Machine-learning estimates, not calculations

We ran ML-DFT-HSE06 on Ti substituting for Al neighboring Re substituting for Al in Al1 N1 (remark: shallow levels aren't counted) and found that its (+3/+2) charge transition level above the VBM is 1.55 eV. When Cr migration by the interstitial mechanism in SiC (F-43m) (3C, charge 0) is calculated with estimated DFT-HSE06, the migration barrier is 3.3 eV. When Se on Ge's site next to Te on Ge's site in diamond-cubic Ge (Fd-3m) is calculated with estimated DFT-HSE06 (remark: shallow levels aren't counted), the (+2/+1) charge transition level above the VBM is 0.52 eV. We ran ML-estimated DFT-HSE06 on Co in an interstitial position neighboring In substituting for Zn in Se1 Zn1 (remark: shallow levels aren't counted) and found that its (+2/+1) charge transition level below the CBM is 0.48 eV. We ran ML-DFT-HSE06 on Ta substituting for Hf neighboring K substituting for Hf in monoclinic HfO$_2$ and found that its binding energy (($\mathrm{K_{Hf}}$-$\mathrm{Ta_{Hf}}$)$^{+1}$ from $\mathrm{K_{Hf}}^{0}$ + $\mathrm{Ta_{Hf}}^{+1}$, energy released on pairing) is 0.27 eV. When Co in an interstitial position neighboring an O monovacancy in monoclinic Ga1 In1 O4 Zn1 (#10) (an ordered alloy) is calculated with surrogate DFT-HSE06, the binding energy (neutral pair from neutral constituents, energy released on pairing) is 0.54 eV. We ran surrogate DFT-HSE06 on Mg substituting for Sn neighboring Be substituting for Sn in rutile SnO$_2$ and found that its binding energy (($\mathrm{Be_{Sn}}$-$\mathrm{Mg_{Sn}}$)$^{-1}$ from $\mathrm{Be_{Sn}}^{0}$ + $\mathrm{Mg_{Sn}}^{-1}$, energy released on pairing) is 1.36 eV. When a Ti monovacancy neighboring La substituting for Ti in anatase TiO$_2$ (#141) is calculated with surrogate DFT-HSE06, the binding energy (($\mathrm{La_{Ti}}$-$\mathrm{V_{Ti}}$)$^{0}$ from $\mathrm{La_{Ti}}^{0}$ + $\mathrm{V_{Ti}}^{0}$, energy released on pairing) is 1.04 eV. When Se substituting for F neighboring C substituting for Ca in fluorite CaF$_2$ is calculated with ML-DFT-HSE06, the binding energy (($\mathrm{C_{Ca}}$-$\mathrm{Se_{F}}$)$^{-3}$ from $\mathrm{C_{Ca}}^{-2}$ + $\mathrm{Se_{F}}^{-1}$, energy released on pairing) is 1.51 eV. When Te substituting for O neighboring Ge substituting for Al in alpha-Al$_2$O$_3$ (#167) is calculated with ML-estimated DFT-HSE06, the binding energy (neutral pair from neutral constituents, energy released on pairing) is 0.83 eV. When Se on N's site next to interstitial Cu in wurtzite GaN (P63mc) is calculated with ML-estimated DFT-HSE06, the binding energy (($\mathrm{Se_{N}}$-$\mathrm{Cu_{i}}$)$^{+2}$ from $\mathrm{Se_{N}}^{+1}$ + $\mathrm{Cu_{i}}^{+1}$, energy released on pairing) is -0.31 eV. We ran ML-estimated DFT-HSE06 on H in an interstitial position neighboring Cd substituting for Ge in alpha-quartz GeO$_2$ and found that its binding energy (($\mathrm{Cd_{Ge}}$-$\mathrm{H_{i}}$)$^{+1}$ from $\mathrm{Cd_{Ge}}^{0}$ + $\mathrm{H_{i}}^{+1}$, energy released on pairing) is 1.01 eV. When Be on Zn's site next to Li on Zn's site in wurtzite ZnO (P63mc) is calculated with estimated DFT-HSE06, the binding energy (($\mathrm{Be_{Zn}}$-$\mathrm{Li_{Zn}}$)$^{-1}$ from $\mathrm{Be_{Zn}}^{0}$ + $\mathrm{Li_{Zn}}^{-1}$, energy released on pairing) is 0.03 eV. When Mg substituting for W neighboring B substituting for W in 2H-WSe$_2$ is calculated with estimated DFT-HSE06 (remark: shallow levels aren't counted), the (-2/-3) charge transition level above the VBM is 1.2 eV. We ran ML-estimated DFT-HSE06 on Mg substituting for Si neighboring La substituting for Si in β-Si$_3$N$_4$ and found that its binding energy (($\mathrm{La_{Si}}$-$\mathrm{Mg_{Si}}$)$^{0}$ from $\mathrm{La_{Si}}^{0}$ + $\mathrm{Mg_{Si}}^{0}$, energy released on pairing) is 1.59 eV. When As on Te's site next to interstitial N in zinc-blende CdTe (F-43m) is calculated with ML-predicted DFT-HSE06, the binding energy (($\mathrm{As_{Te}}$-$\mathrm{N_{i}}$)$^{+2}$ from $\mathrm{As_{Te}}^{+1}$ + $\mathrm{N_{i}}^{+1}$, energy released on pairing) is 0.89 eV. We ran ML-estimated DFT-HSE06 on H in an interstitial position neighboring Cu in an interstitial position in hexagonal La$_2$O$_3$ (#164) (remark: shallow levels aren't counted) and found that its (+2/0) charge transition level above the VBM is 3.17 eV. When Cl in an interstitial position neighboring B substituting for Y in C-type Y$_2$O$_3$ is calculated with ML-predicted DFT-HSE06 (remark: shallow levels aren't counted), the (+1/0) charge transition level above the VBM is 2.11 eV. When an O monovacancy neighboring P substituting for O in cubic In$_2$O$_3$ is calculated with surrogate DFT-HSE06 (remark: shallow levels aren't counted), the (+7/+5) charge transition level above the VBM is 0.84 eV. We ran ML-predicted DFT-HSE06 on Co in an interstitial position neighboring a Be monovacancy in bromellite (BeO) and found that its binding energy (($\mathrm{V_{Be}}$-$\mathrm{Co_{i}}$)$^{-1}$ from $\mathrm{V_{Be}}^{-2}$ + $\mathrm{Co_{i}}^{+1}$, energy released on pairing) is 2.71 eV. When $\mathrm{Cl_{i}}$ diffusion in Si (1- charge state) is calculated with ML-predicted DFT-HSE06, the migration barrier is 1.22 eV. We ran surrogate DFT-HSE06 on Ag substituting for Zn neighboring Ag substituting for Zn in Te1 Zn1 (remark: shallow levels aren't counted) and found that its (-1/-2) charge transition level above the VBM is 0.64 eV. When Si substituting for B neighboring Ge substituting for B in hexagonal BN is calculated with ML-estimated DFT-HSE06, the binding energy (($\mathrm{Ge_{B}}$-$\mathrm{Si_{B}}$)$^{0}$ from $\mathrm{Ge_{B}}^{0}$ + $\mathrm{Si_{B}}^{0}$, energy released on pairing) is 1.41 eV. When Sc substituting for Si neighboring Ni substituting for Zr in zircon-type ZrSiO$_4$ is calculated with ML-DFT-HSE06 (remark: shallow levels aren't counted), the (0/-1) charge transition level above the VBM is 1.15 eV.